About these data: all values are estimated by a machine-learned model of the named method and are neither calculated nor measured. Some random noise has been added.

If surrogate r2SCAN is used for the Al3Sc(111)/Ta2C(0001) (anti-CdI2 structure) boundary decorated with 3/4 ML of Mn (remark: not checked against measurements), the resulting relaxed separation energy per unit area is about 3.7 J/m².
If surrogate r2SCAN is used for NiAl(110) on Ta2C(01-12) (anti-CdI2 structure) with O at 11.8 atoms per nm² between them (remark: not checked against measurements), the resulting relaxed film-substrate work of separation is about 1.2 J/m2.
System: rutile-type TiO2(101) covered first with N at 13.0 atoms per nm² and then with Re(0001) (remark: this method failed a lab check: a work of adhesion's change between two substrates); functional: surrogate r2SCAN+rVV10; relaxed separation energy per unit area: 0.64 J/m2.
If surrogate r2SCAN+rVV10 is used for Ni(111) in contact with Al2O3(100) (β-gallia structure) across an interface containing 1/2 ML of S (remark: this method failed a lab check: a work of adhesion's change between two substrates), the resulting work of separation (relaxed, with the impurity staying on whichever surface gives the lower energy) is 0.3 J/m2.
Within surrogate r2SCAN+rVV10, the relaxed work of separation (impurity left on the energetically preferred surface) for Au(111) bonded to rutile-type RuO2(110) with an amount of C equivalent to 3/4 ML in between (remark: this method has passed no lab check, and failed one on pairs that react) comes to about 0.5 J/m2.
At the surrogate r2SCAN+rVV10 level, the relaxed work of adhesion for Ag(111)/rock salt-type ZrN(001) with a sheet density of 6.7e14 C atoms per cm² between film and substrate (remark: this method has passed no lab check, and failed one on pairs that react) is 1.4 J/m².
Next is sinoite-type Si2N2O(110) coated with Pt(001), with 6.9e14 atoms/cm² of H at the boundary (remark: not checked against measurements), where surrogate r2SCAN puts the relaxed work of adhesion at 1.31 J/m2.
For the relaxed work of separation (cost per unit area of detaching the film, with the impurity on the more favourable face) of Mo(110) on TaN-ended Ta2N(11-21) (ε-Fe2N structure) with F at 8.8 atoms per nm² trapped beneath the film (remark: not checked against measurements), surrogate r2SCAN yields about 0.5 J/m2.
The surrogate r2SCAN interfacial work of separation for an overlayer of Au(111) on OsO2(110) (rutile structure) with Cr at 0.94 monolayer coverage at the buried interface (remark: not checked against measurements) is 2.85 J/m².
The surrogate r2SCAN+rVV10 result for the interfacial work of separation of Cd(0001) on Al-ended AlB2(0001) (aluminium diboride structure) with 7.4 B atoms per square nanometre trapped beneath the film (remark: this method has passed no lab check, and failed one on pairs that react) is 0.8 J/m².
With the surrogate r2SCAN functional, the separation energy per unit area (after relaxation, impurity kept on the side that minimizes the energy) for an overlayer of Sb(0001) on La2O3(0001) (A-type sesquioxide structure) with O impurities at 5.0e14 cm⁻² at the buried interface (remark: not checked against measurements) works out to about 0.7 J/m2.
The surrogate r2SCAN prediction for the relaxed separation work (lower of the values for leaving the impurity on the film or on the substrate) of NiAl(110) on Ti-ended TiB2(0001) (aluminium diboride structure) with Mg at an areal density of 3.4 nm^-2 where the two meet (remark: not checked against measurements) is 1.7 J/m2.
Within the surrogate r2SCAN+rVV10 approximation, the relaxed separation work (lower of the values for leaving the impurity on the film or on the substrate) for Nb(110) on TiN(110) (rock salt structure) with 6.8 B atoms per square nanometre where the two meet (remark: this method has passed no lab check, and failed one on pairs that react) takes the value about 4.5 J/m².
Method: surrogate r2SCAN; property: relaxed work of separation; structure: the Pd(111)-on-wurtzite-type ZnO(10-10) interface carrying 0.93 ML of Mn (remark: not checked against measurements); value: about 2.26 J/m2.
In this work, the relaxed work of separation (cost per unit area of detaching the film, with the impurity on the more favourable face) for the Sb(0001)/CuAl2-type Ta2Si(101) stack with 6.1e14 Cl atoms per square centimetre between the layers (remark: this method has passed no lab check, and failed one on pairs that react) at the surrogate r2SCAN+rVV10 level is 0.7 J/m².
When an overlayer of Ni(111) on polar orthorhombic hafnia-type ZrO2(100) with C at a dose of 5.2e14 cm^-2 at the buried interface (remark: not checked against measurements) is treated with surrogate r2SCAN, the separation energy per unit area (after relaxation, impurity kept on the side that minimizes the energy) is about 0.8 J/m².
Surrogate r2SCAN+rVV10 relaxed separation work (lower of the values for leaving the impurity on the film or on the substrate) for the NiAl(110)/WB(110) (α-MoB structure) boundary decorated with H at 10.7 atoms per nm² (remark: this method has passed no lab check, and failed one on pairs that react): about 2.1 J/m².
The surrogate r2SCAN+rVV10 number for the relaxed film-substrate work of separation of the Pb(001)/RhSi(110) (FeSi structure) boundary decorated with N impurities at 9.7e14 cm⁻² (remark: this method has passed no lab check, and failed one on pairs that react) is 1.1 J/m2.
